- Ca3Y5In5W5C2 in F-43m, cubic: ML-r²SCAN plasma frequency 1.57 eV
- Mg20In6Fe5Sn4Pt5 in P-6m2, hexagonal: ML-r²SCAN plasma frequency 2.44 eV